monoclinic Cs6MgSnAs2S9 (No. 4) was studied in ML-r2SCAN+rVV10, where its mh* equals 10.1 mₑ.
crystalline Hf3ZrN4 on top of amorphous ZrO2 was studied in ML-r2SCAN (remark: a learned potential made the glass; this method failed a lab check), where its effective work function of the metal on the dielectric equals 3.46 eV.